Machine-learning estimates, not calculations

According to surrogate r²SCAN+rVV10, a vanadium diboride (10$\bar{1}$2)/trimolybdenum silicide (111) junction has a work of separation of 4.95 J/m².